Surrogate-model predictions

We ran ML-predicted HSE06 on the Al_Zr-Zn_Zr complex in monoclinic ZrO2 (space group P21/c) and found that its pair binding energy (Al_Zr(-1) + Zn_Zr(0) → Al_Zr–Zn_Zr(-1)) is 1.15 eV.
We ran surrogate HSE06 on C on Si's site next to interstitial Co in Si-I and found that its E_B (neutral) is 0.08 eV.
When a complex of an interstitial Ni atom and a single F atom replacing C at nearest-neighbour separation in 4H-SiC is calculated with ML-HSE06, the binding energy (positive if they attract) (F_C(0) + Ni_i(0) → F_C–Ni_i(0)) is 1.81 eV.
We ran ML-predicted HSE06 on a complex of Mo substituting for Al and Mo substituting for Al at nearest-neighbour separation in theta-Al2O3 and found that its binding energy for all-neutral constituents is 0.55 eV.
When a Ge_Be substitution paired with yttrium at a beryllium site in wurtzite BeO is calculated with ML-HSE06, the binding energy with the Fermi level at the valence band's top is -1.33 eV.
When the nearest-neighbour pair of one Cl atom in an interstitial position and Ca on the Ga sublattice in alpha-GaN is calculated with ML-HSE06, the charge-conserving binding energy for Ca_Ga(-1) + Cl_i(-1) → Ca_Ga–Cl_i(-2) is 0.24 eV.
When the nearest-neighbour configuration of Se substituting for O and Sn substituting for Si in α-quartz SiO2 is calculated with ML-HSE06, the binding energy associated with Se_O(+2) + Sn_Si(0) + h⁺ → Se_O–Sn_Si(+3) is 2.22 eV.
When a nitrogen interstitial defect complexed with a vanadium interstitial defect in monoclinic hafnium oxide is calculated with estimated HSE06, the binding energy Eb (positive means attraction) for neutral defects is 3.39 eV.
We ran ML-estimated HSE06 on a single Ga atom replacing Hf and substitutional La on the Hf site side by side in HfZrO4 (space group Pc) (an ordered alloy) and found that its pair binding energy (Ga_Hf(-3) + La_Hf(-1) → Ga_Hf–La_Hf(-4)) is -0.2 eV.
When the C interstitial as a nearest neighbour of O substituting for C in diamond (C) is calculated with ML-estimated HSE06, the complex binding energy, O_C(-1) + C_i(-1) → O_C–C_i(-2) is 4.83 eV.
When the 1NN complex of the In-on-Zn substitution with the P-on-Zn substitution in wurtzite ZnO is calculated with ML-predicted HSE06, the binding energy with the Fermi level at the valence band's top is -1.26 eV.
We ran ML-estimated HSE06 on a nearest-neighbor pair of Al on the Mo site and Al in place of one Mo atom in 2H-MoS2 (space group P63/mmc) and found that its equilibrium binding energy at the valence band's top is 0.24 eV.
We ran surrogate HSE06 on a complex of substitutional carbon on the gallium sublattice and silicon substituting for gallium in zinc-blende GaAs and found that its neutral complex dissociation energy is 0.53 eV.